Machine-learning estimates, not calculations

| compound | method | remark | work of separation [J/m2] |
|---|---|---|---|
| film of MgAu(110) on CaSb2O6(11-20) | ML-predicted r2SCAN+rVV10 | this method failed a lab check: work of separation | 2.17 |
| I4/mcm Ni2B(101) on Cmcm Nb2B3(010) | ML-predicted r2SCAN+rVV10 | - | 4.92 |
| film of Pm(0001) on AgScO2(0001) | ML-predicted r2SCAN+rVV10 | this method failed a lab check: work of separation | 3.17 |
| P42/nmc Nb4O5(100) on Pbam Ru5Si3(010) | ML-predicted r2SCAN+rVV10 | - | 3.79 |
| film of TiAl3(101) on InBO3(10-14) | ML-predicted r2SCAN+rVV10 | this method failed a lab check: work of separation | 1.96 |
| film of CuAu3(111) on Ge(100) | ML-predicted r2SCAN+rVV10 | this method failed a lab check: work of separation | 1.83 |
| film of MgPd(111) on PrBr3(10-10) | ML-predicted r2SCAN+rVV10 | this method failed a lab check: work of separation | 0.53 |
| film of MnIr(110) on BaSnO3(100) | ML-predicted r2SCAN+rVV10 | this method failed a lab check: work of separation | 2.38 |